Compound & Symmetry & Theory & Result \\
\hline
ZnSc$_2$Te$_2$Se$_2$ & #1 & ML-HSE06 hybrid DFT & electronic part of the relative permittivity (ε$_{el}$) 8.3 \\
yttrium nickel platinum germanide YNiPtGe$_2$ & #119 & ML-r2SCAN meta-GGA & free-carrier plasma frequency 4.87 eV \\